Zn2GeO4 (space group P4322), (103) surface / ML-r2SCAN+rVV10 / specific surface energy: 1.57 J/m^2
Hf4PdPtO12 (space group P212121), (021) surface / ML-r2SCAN / specific surface energy: 1.62 J/m^2
LiSr3Mn (space group P-1), (010)-oriented surface / ML-r2SCAN / specific surface energy: 0.40 J/m^2
Sc5Pb3 (space group P63/mcm), (11-22) surface / ML-r2SCAN+rVV10 / specific surface energy: 1.28 J/m^2
RbUOCl4 (space group C2/m), (100)-oriented surface / ML-r2SCAN+rVV10 / specific surface energy: 0.19 J/m^2
Li23PdTe12 (space group P-4m2), (112)-oriented surface / ML-r2SCAN / specific surface energy: 0.38 J/m^2
Li2CdGe2Te4Se3 (space group P21), (001)-oriented surface / ML-r2SCAN+rVV10 / specific surface energy: 0.23 J/m^2
Tl2ZrO3 (space group Cmcm), (023)-oriented surface / ML-r2SCAN / specific surface energy: 0.26 J/m^2
Ti2Co5GaB2 (space group P4/mbm), (210)-oriented surface / ML-r2SCAN / specific surface energy: 2.76 J/m^2
BaMg3Cd2Bi4 (space group P-3m1), (0001)-oriented surface / ML-r2SCAN+rVV10 / specific surface energy: 0.44 J/m^2
Ca4Ta2TiGa2CO16 (space group P1), (100)-oriented surface / ML-r2SCAN / specific surface energy: 1.14 J/m^2
Nb5Fe10Ga4Ge (space group I4/m), (310)-oriented surface / ML-r2SCAN / specific surface energy: 2.31 J/m^2